A fitted model's guesses for materials that may not exist:

We ran ML-DFT (r2SCAN) on a dilute Al solute in beta-Ti and found that its heat of solution ΔH_sol from the pure element is -1.02 eV.
We ran ML-DFT (r2SCAN) on amorphous Ti–Co (62 at.% Ti and 38 at.% Co) (remark: a learned potential made the glass; the modulus is about 15% above a fully relaxed glass's) and found that its Young's modulus of elasticity is 110 GPa.
We ran ML-DFT (r2SCAN) on a (10-1)-oriented surface of ordered Ta2.5Nb2.5Al (C2/m) and found that its work function φ is 3.93 eV.
When the SrVO3(110)/Rh(111) interface is calculated with ML-r2SCAN+rVV10 (remark: this method failed a lab check), the interface separation energy is 1.45 J m-2.
We ran ML-DFT (r2SCAN) on a (11-1)-oriented surface of Bi2 Ge1 O5 (C2/m) (from the bulk band edges) and found that its ionization potential (IP) is 5.43 eV.
We ran ML-HSE06+SOC on In0.5Ga0.5As0.0625Sb0.9375/In0.125Al0.6875Ga0.1875Sb on In0.125Al0.875Sb(001) (remark: this method failed a lab check) and found that its valence-band offset (In0.5Ga0.5As0.0625Sb0.9375 minus In0.125Al0.6875Ga0.1875Sb) is 0.34 eV.
We ran ML-DFT (r2SCAN) on Ag1 Se2 Tl1 (I4/mmm) and found that its estimated energy gap is 0.00 eV.
We ran ML-r2SCAN+rVV10 on amorphous B0.907C0.093:H (14 at.% H, mass density 2.617 g cm⁻³) (remark: a learned potential made the glass) and found that its Young's modulus of elasticity is 450 GPa.
When Co3 Ga15 In5 Ru1 V16 (P1) is calculated with ML-DFT (r2SCAN), the B0 is 117 GPa.
When Mg at an interstitial site in Ca1 Cr1 Cu1 Te3 (P2_1/m) is calculated with an ML model of the study of a defect (r2SCAN+rVV10, against HSE06's band edges) (remark: further charges may be stable), the ΔHf of the defect at EF = E_VBM + Eg/2 in its most favorable growth limit is 2.29 eV.
We ran ML-DFT (r2SCAN) on a (221)-oriented surface of Hf1 N1 U2 (C222_1) and found that its γ_surf is 1.82 J m-2.
We ran ML-hybrid DFT (HSE06) on Al1 O4 V1 (I-4) (remark: without LO-TO splitting) and found that its top zone-centre optical mode is 1056 cm-1.
We ran ML-r2SCAN+rVV10 with HSE06 band edges on Au(111) on Li2O(110) (antifluorite structure) and found that its electron barrier height is 4.33 eV.
We ran ML-r2SCAN+rVV10 on amorphous Si40Pb32Ge28 oxide (remark: a learned potential made the glass) and found that its Young's modulus of elasticity is 44.8 GPa.
When As2 Cu1 La2 O2 Sc1 (P-4m2) is calculated with ML-DFT (r2SCAN) (remark: without LO-TO splitting), the top zone-centre optical mode is 465 cm-1.
When the C self-interstitial in C28H32N2Si2 (P-1) is calculated with ML-hybrid DFT (HSE06) (remark: further charges may be stable), the charge-state transition level (0/+1) referenced to the VBM is 1.00 eV.
When bilayer BiTe4Br is calculated with ML-r2SCAN+rVV10 (remark: this method failed a lab check), the separation energy per unit area is 0.293 J m-2.
We ran ML-hybrid DFT (HSE06) on F9 N1 Np2 O1 Zr2 (P2_1) and found that its estimated energy gap is 3.03 eV.
We ran ML-DFT (r2SCAN) on a (51-2)-oriented surface of C2 Cu13 (C2/m) and found that its work function φ is 4.78 eV.
We ran ML-DFT (r2SCAN) on Ge1 O5 Rb1 Sb1 (C2/c) (remark: without LO-TO splitting) and found that its top zone-centre optical mode is 889 cm-1.
We ran ML-DFT (r2SCAN) on Ge6 Ni2 O18 Pb3 V1 (P-3) and found that its shear modulus μ is 36.3 GPa.
We ran ML-DFT (r2SCAN) on a neutral Nb vacancy in Hf6 N17 Na2 Nb8 (P2_1) (Nb-rich growth conditions) and found that its defect formation energy is 2.57 eV.
When Ba2AmB6O12 (P21/c) is calculated with ML-DFT (r2SCAN), the ion-clamped dielectric constant (r²SCAN) is 3.20.
We ran ML-r2SCAN+rVV10 on amorphous Zn–Te–Se (10 at.% Zn, 47 at.% Te and 43 at.% Se) (remark: a learned potential made the glass) and found that its Young's modulus of elasticity is 19.6 GPa.